{"formula": "orthorhombic LiAg5Au4", "sg": "Cmmm", "xc": "ML-DFT (r2SCAN)", "product of resistivity and mean free path [×10⁻¹⁶ Ω m²]": 11.4}
{"formula": "orthorhombic Ta5Ga6Al", "sg": "Immm", "xc": "ML-DFT (r2SCAN)", "product of resistivity and mean free path [×10⁻¹⁶ Ω m²]": 16.8}